Estimated by a model fitted to DFT

{"formula": "baddeleyite-type HfO2", "case": "Ta-Ti pair (TaHf–TiHf)", "xc": "ML-predicted DFT-HSE06", "pairing energy for (Ta_Hf–Ti_Hf)^{0} from Ta_Hf^{+} + Ti_Hf^{-} (positive if bound) [eV]": 0.34}